Machine-learning estimates, not calculations

Task: estimate the estimated HSE06 hybrid DFT result for an O–K defect pair (Oᵢ–Kᵢ) in m-hafnium oxide.
Answer: binding energy (isolated defects minus complex) for Fermi level at the host's own trapped hole's level -0.79 eV

Task: estimate the estimated HSE06 hybrid DFT result for a Ni–Ga defect pair (Niᵢ–Ga_Si) in 4H-silicon carbide.
Answer: binding energy (isolated defects minus complex) for Ga_Si′ + Niᵢ× -> (Ga_Si-Niᵢ)′ 0.22 eV

Q: What does surrogate HSE06 hybrid DFT give for a vacancy–Y defect pair (VGa–YGa) in wurtzite gallium nitride (space group P6₃mc)?
A: The binding energy (isolated defects minus complex) for Y_Ga× + Vac_Ga′′ -> (Y_Ga-Vac_Ga)′′ is 0.55 eV.

Q: What does ML-estimated HSE06 hybrid DFT give for a Li–Be defect pair (Liᵢ–Beᵢ) in ordered Hf₀.₅Zr₀.₅O₂ (space group Pc) (an ordered alloy)?
A: The binding energy (isolated defects minus complex) for neutral defects is 0.38 eV.

Task: estimate the ML-HSE06 hybrid DFT result for Ag on Si's site next to Se on Si's site in diamond cubic Si (space group Fd-3m).
Answer: binding energy (isolated defects minus complex) for Fermi level at the conduction band minimum 2.04 eV

Task: estimate the ML-estimated HSE06 hybrid DFT result for an Y–Re defect pair (YZr–ReZr) in baddeleyite (zirconia).
Answer: binding energy (isolated defects minus complex) for neutral defects 3.52 eV